{"compound": "Na₂Ca₃PaSe₆", "space_group": "C2/m", "method": "ML-r2SCAN+rVV10", "ΔE_f [eV/atom]": -2.0}